Within ML-r2SCAN, GaAgAu₆ (P4/mmm, No. 123) is found to have a second-order elastic constant C66 of 17 GPa.